formula, functional, remark, Young's modulus (Y) [GPa]
"non-crystalline AlBON (35.5 at.% Al, 10 at.% B, 27.3 at.% O and 27.3 at.% N)", ML-r²SCAN+rVV10, a learned potential made the glass, 183
"non-crystalline Te-Se-Nb (39 at.% Se and 4 at.% Nb, balance Te)", ML-r²SCAN+rVV10, a learned potential made the glass, 17.8
"non-crystalline Se-Al-Zn (26 at.% Al and 20 at.% Zn, balance Se)", ML-r²SCAN+rVV10, a learned potential made the glass, 43.5
amorphous Sr70Al26Mo4 oxynitride with 18% N, ML-r²SCAN+rVV10, a learned potential made the glass, 67